Source of all values: a machine-learned model estimating the named method's output, not calculations or measurements. Some random noise has been added.

Applied to the P_Si substitutional defect at the interface between Re and Si(111) (remark: an idealized interface), estimated r2SCAN gives the interfacial dopant segregation energy as -0.88 eV.
The value we adopt for the estimated r2SCAN segregation energy (final minus initial energy as the dopant leaves the semiconductor interior for the best interface site) of the W5Si3/Si(111) interface with Ga occupying one Si site (remark: an idealized interface) is -0.8 eV.
Property: segregation energy (energy change on moving the dopant from inside the semiconductor to its most stable interface site); system: the amorphous Y0.6B0.4O1.5/Si(001) interface with one Cu atom in an interstitial position (remark: an idealized interface; a learned potential made the glass); estimated r2SCAN value: 0.19 eV.
The value we adopt for the estimated r2SCAN interfacial dopant segregation energy of an extra S atom between lattice sites placed at the Gd-on-Si(001) interface (remark: an idealized interface) is -6.4 eV.
For an extra Fe atom between lattice sites at the plane of contact between LaSn3 and SiGe(110) (remark: an idealized interface), the solute segregation energy (energy with the dopant at its preferred interface site less that with it in the semiconductor) at the estimated r2SCAN level of theory is -1.4 eV.
We report the estimated r2SCAN interfacial dopant segregation energy for an extra Ni atom between lattice sites at the interface of Ge(111) with an overlayer of Mo (remark: an idealized interface) as about -1.61 eV.
